Estimates for ideal, clean interfaces

Calculations on Immm Ti3B4(001) on P63/mmc Nb2GaC(0001) with ML-estimated r²SCAN+rVV10 yield an ideal work of separation of 3.72 J m⁻². With ML-estimated r²SCAN+rVV10, we obtain for 6H SiC(10$\bar{1}$0)/monoclinic MnPS$_3$(001) an ideal work of separation of 0.95 J m⁻². With ML-estimated r²SCAN+rVV10, we obtain for Fm-3m Fe3Al(110) on I4/mcm Mo5Si3(110) an ideal work of separation of 4.62 J m⁻². With ML-estimated r²SCAN+rVV10, we obtain for CoAl(110) on SrMoO4(001) (scheelite structure) (remark: this method failed a lab check: a work of adhesion's change between two substrates) an ideal work of separation of 0.76 J m⁻². Calculations on tetragonal NbTe$_4$(110)/tetragonal BAsO$_4$(100) with ML-estimated r²SCAN+rVV10 (remark: this method failed a lab check: work of separation) yield an ideal work of separation of 0.25 J m⁻². Calculations on F-43m SiC(110) on P42/mnm GeO2(101) with ML-estimated r²SCAN+rVV10 yield an ideal work of separation of 3.3 J m⁻². With ML-estimated r²SCAN+rVV10, we obtain for bcc Cs(100)/antifluorite Na$_2$Te(111) (remark: this method failed a lab check: work of separation) an ideal work of separation of 0.24 J m⁻². Calculations on tetragonal MoO$_2$(100)/tetragonal W$_5$Si$_3$(110) with ML-estimated r²SCAN+rVV10 yield an ideal work of separation of 2.53 J m⁻². Calculations on α-V$_2$C(111)/hexagonal ZrNi$_3$(10$\bar{1}$0) with ML-estimated r²SCAN+rVV10 yield an ideal work of separation of 4.26 J m⁻². Calculations on Ti(0001) on a B-terminated NbB$_2$(0001) substrate with ML-estimated r²SCAN+rVV10 (remark: this method has passed no lab check, and failed one on pairs that react) yield an ideal work of separation of 7.16 J m⁻². Calculations on rhombohedral Ti$_8$C$_5$(01$\bar{1}$2)/cubic LuS(100) with ML-estimated r²SCAN+rVV10 yield an ideal work of separation of 1.55 J m⁻². Calculations on spinel Mg$_2$GeO$_4$(111)/hexagonal perovskite Ba$_5$Nb$_4$O$_{15}$(0001) with ML-estimated r²SCAN+rVV10 yield an ideal work of separation of 2.02 J m⁻². With ML-estimated r²SCAN+rVV10, we obtain for In(101) on a ZrSiO$_4$(100) substrate (remark: this method failed a lab check: a work of adhesion's change between two substrates) an ideal work of separation of 0.59 J m⁻². Calculations on hexagonal TaS$_2$(0001)/cubic PbS(111) with ML-estimated r²SCAN+rVV10 (remark: this method failed a lab check: work of separation) yield an ideal work of separation of 0.43 J m⁻². Calculations on monoclinic Ta$_2$O$_5$(100)/rhombohedral RbErS$_2$(10$\bar{1}$4) with ML-estimated r²SCAN+rVV10 yield an ideal work of separation of 0.7 J m⁻². With ML-estimated r²SCAN+rVV10, we obtain for fcc Pt(111)/B2 HoRh(100) an ideal work of separation of 4.5 J m⁻².